Machine-learning estimates, not calculations

| Compound | Functional | Remark | Work of separation W_sep [J/m^2] |
|---|---|---|---|
| PbF2 (111) on a Si2N2O (110) substrate | surrogate r2SCAN+rVV10 | - | 1.58 |
| Co(0001) on Cu2O(111) (cuprite structure) | surrogate r2SCAN+rVV10 | this method failed a lab check: a work of adhesion's change between two substrates | 2.32 |
| ScNi2 (100) on a Hf2S (0001) substrate | surrogate r2SCAN+rVV10 | - | 3.86 |
| BaSiO3 (001) on a B6O (0001) substrate | surrogate r2SCAN+rVV10 | - | 1.42 |
| Ti3InN (110) on a Rb2HgO2 (001) substrate | surrogate r2SCAN+rVV10 | this method failed a lab check: work of separation | 3.37 |
| ScB12 (110) on a GaF3 (01-12) substrate | surrogate r2SCAN+rVV10 | this method failed a lab check: work of separation | 1.34 |
| Cu2GeTe3 (101) on a Nb (110) substrate | surrogate r2SCAN+rVV10 | - | 2.72 |
| Yb (111) on a GaP (110) substrate | surrogate r2SCAN+rVV10 | this method failed a lab check: work of separation | 1.69 |
| Pt5Se4 (001) on an Ir3Si (101) substrate | surrogate r2SCAN+rVV10 | - | 2.14 |
| Hf2Ge (112) on a Ti3O (0001) substrate | surrogate r2SCAN+rVV10 | - | 4.25 |
| Pm-3m BaNbO3(100) on Pnma SrHfO3(101) | surrogate r2SCAN+rVV10 | this method failed a lab check: work of separation | 2.91 |
| V8N (100) on an Au (110) substrate | surrogate r2SCAN+rVV10 | - | 3.87 |
| Pa (101) on a DyH2 (111) substrate | surrogate r2SCAN+rVV10 | - | 2.28 |
| Al (111) on a Nb2Se (100) substrate | surrogate r2SCAN+rVV10 | - | 1.86 |
| Pnnm Zr2Se(100) on F-43m NiMnSb(111) | surrogate r2SCAN+rVV10 | - | 2.14 |
| Ce(111) on ZnGa2O4(001) (spinel structure) | surrogate r2SCAN+rVV10 | this method failed a lab check: a work of adhesion's change between two substrates | 2.05 |
| Pt2Si (100) on a SnO2 (100) substrate | surrogate r2SCAN+rVV10 | this method failed a lab check: work of separation | 1.42 |
| HfH2 (101) on an AgCd2GaS4 (110) substrate | surrogate r2SCAN+rVV10 | this method failed a lab check: work of separation | 0.92 |
| RuB2 (110) on a CuCl (100) substrate | surrogate r2SCAN+rVV10 | this method failed a lab check: work of separation | 1.25 |
| PtSb (10-10) on a Ta2GaC (0001) substrate | surrogate r2SCAN+rVV10 | - | 3.22 |
| Cu3Sn (021) on a RuO2 (101) substrate | surrogate r2SCAN+rVV10 | - | 1.45 |
| I41/amd SrCu2O2(100) on P42/mnm NiF2(110) | surrogate r2SCAN+rVV10 | - | 0.88 |
| IrSi (011) on a Sn (110) substrate | surrogate r2SCAN+rVV10 | - | 1.83 |
| polar orthorhombic ZrO2 (100) on a LiOH (001) substrate | surrogate r2SCAN+rVV10 | - | 0.95 |
| β-Co (111) on an YCo5 (10-10) substrate | surrogate r2SCAN+rVV10 | - | 3.91 |
| InGaAs2 (112) [zincblende (110)] on a Ba2MgWO6 (110) substrate | surrogate r2SCAN+rVV10 | - | 0.74 |
| InTaO4 (−111) with a Re (0001) overlayer | surrogate r2SCAN+rVV10 | this method failed a lab check: a work of adhesion's change between two substrates | 1.54 |
| V3B2 (110) on a HfH2 (112) substrate | surrogate r2SCAN+rVV10 | - | 3.46 |
| TiSe2 (0001) on a ZnCr2O4 (111) substrate | surrogate r2SCAN+rVV10 | this method failed a lab check: work of separation | 0.38 |
| Pnma NiSi(111) on P-3m1 MgAl2C2(0001) | surrogate r2SCAN+rVV10 | this method failed a lab check: work of separation | 2.49 |
| ScPt3 (100) on a SrTl (110) substrate | surrogate r2SCAN+rVV10 | - | 2.88 |
| I4/mmm In(101) on Fm-3m Rb2Se(111) | surrogate r2SCAN+rVV10 | this method failed a lab check: work of separation | 0.36 |